Estimates from a network trained on simulations (not simulated directly)

We ran ML-DFT-r2SCAN on Ca2Pd14Ge3 in R3m, #160 and found that its plasma frequency is 2.94 eV. We ran ML-DFT-r2SCAN on Hf35Al5Ga2Ir28Pt7 in P4/mmm, #123 and found that its plasma frequency is 3.55 eV. When the hexagonal perovskite Ba5Ta4O15(0001)/orthorhombic Ba2PdF6(100) interface is calculated with ML-r²SCAN+rVV10 with HSE06 band edges, the valence offset (film less substrate) is 0.55 eV. When amorphous Hf73Zr17Nb10 oxide is calculated with ML-r²SCAN+rVV10 (remark: a learned potential made the glass), the density is 8.32 g/cm³.